Surrogate-model predictions

estimated HSE06 predicts that the N_O-Sn_Ga complex in β-Ga2O3 (remark: shallow levels aren't counted) has a CBM-referenced depth of ε(+2/+1) of 3.08 eV.

ML-estimated HSE06 gives the nearest-neighbour configuration of Hf occupying one Al site and the Ba-on-Al substitution in wurtzite AlN (remark: shallow levels aren't counted) a +2/+1 transition level relative to the CBM (downward) of 4.95 eV.